{"compound": "SrLaVO4", "space_group": "Cc", "method": "ML-r²SCAN", "ion-clamped dielectric constant": 5.46}
{"compound": "BaAl2HfO6", "space_group": "C2", "method": "ML-r²SCAN", "ion-clamped dielectric constant": 3.11}
{"compound": "K2Tl2SnHg2GeTe8", "space_group": "I-42m", "method": "ML-r²SCAN", "ion-clamped dielectric constant (r²SCAN)": 10.5}
{"compound": "BaCuTeF", "space_group": "P4/nmm", "method": "ML-r²SCAN", "ion-clamped dielectric constant": 6.03}